1. orthorhombic Ag<sub>2</sub>GeS<sub>3</sub> (P2<sub>1</sub>2<sub>1</sub>2<sub>1</sub>), at 300 K: ML-DFT (r2SCAN) isotopically pure lattice thermal conductivity 0.45 W/(m K)